Machine-learning estimates, not calculations

Compound; Theory; Remark; W_sep [J m-2]
body-centered cubic Nb(110)/triclinic Mg2V2O7(001) junction; surrogate r2SCAN+rVV10; this method failed a lab check: work of separation; 2.02
orthorhombic ScAlN2(010) [wurtzite (10-10)]/tetragonal Ba2OTe(001) junction; surrogate r2SCAN+rVV10; -; 1.29
hexagonal MoP(10-11)/rhombohedral CuInO2(01-12) junction; surrogate r2SCAN+rVV10; this method failed a lab check: work of separation; 1.81
orthorhombic CuSe2(101)/face-centered cubic Au(110) junction; surrogate r2SCAN+rVV10; -; 1.35
hexagonal close-packed Lu(0001)/hexagonal Ti2InN(0001) junction; surrogate r2SCAN+rVV10; -; 3.3
cubic Laves phase MgCu2(100)/monoclinic TiS3(001) junction; surrogate r2SCAN+rVV10; this method failed a lab check: work of separation; 1.21
Fm-3m Rh(100) on Cmcm Pd3S(111); surrogate r2SCAN+rVV10; -; 3.63
Cmcm BaPd(010) on I4/mcm CuAl2(110); surrogate r2SCAN+rVV10; -; 1.64
I4/mmm TiGa3(101) on Fm-3m BaS(100); surrogate r2SCAN+rVV10; this method failed a lab check: work of separation; 0.77
Au(001) on SiO2(100) (rutile structure); surrogate r2SCAN+rVV10; this method failed a lab check: a work of adhesion's change between two substrates; 0.4
tetragonal Cs2HgO2(101)/orthorhombic Sn2S3(001) junction; surrogate r2SCAN+rVV10; -; 0.25
cubic BaO(100)/matlockite-type PbBrF(001) junction; surrogate r2SCAN+rVV10; -; 0.3
hexagonal TaSi2(10-11)/trigonal MgBe2N2(0001) junction; surrogate r2SCAN+rVV10; this method failed a lab check: work of separation; 1.06
hexagonal AuSn(0001)/hexagonal Si3N4(10-10) junction; surrogate r2SCAN+rVV10; this method failed a lab check: work of separation; 1.81
CuZn(110) coating on ZrC(110) (rock salt structure); surrogate r2SCAN+rVV10; this method has passed no lab check, and failed one on pairs that react; 3.25
C11b TaNi2(001)/hexagonal Pt2Ge(10-11) junction; surrogate r2SCAN+rVV10; -; 4.06
C2/m CuAl(001) on P-6m2 WC(10-10); surrogate r2SCAN+rVV10; -; 3.63
Ce(111) coating on MoSi-terminated Mo3Si(001) (A15 structure); surrogate r2SCAN+rVV10; this method has passed no lab check, and failed one on pairs that react; 3.18
C2/m Nb6C5(11-1) on P63/mmc Nb2AlC(0001); surrogate r2SCAN+rVV10; -; 4.23
monoclinic Al2O3(100)/monoclinic Cu2GeSe3(010) junction; surrogate r2SCAN+rVV10; -; 0.27
cubic RuAl(110)/L12 VRh3(110) junction; surrogate r2SCAN+rVV10; -; 4.48
hexagonal TaB2(10-11)/cubic Mg2Sn(111) junction; surrogate r2SCAN+rVV10; this method failed a lab check: work of separation; 1.31
B2 SmRh(100)/tetragonal PrSF(001) junction; surrogate r2SCAN+rVV10; this method failed a lab check: work of separation; 1.95
orthorhombic Ni3B(010)/orthorhombic BaI2(001) junction; surrogate r2SCAN+rVV10; this method failed a lab check: work of separation; 1.27